the GaN(0001̄)–InP₃ interface was studied in ML-r2SCAN with HSE06 band edges (remark: this method failed a lab check), where its ΦBn equals 0.4 eV.

Al1 Co6 Ga3 Ge8 Ni2 (P4mm, #99) was studied in ML-DFT-r2SCAN, where its room-temperature resistivity equals 18 micro-ohm cm.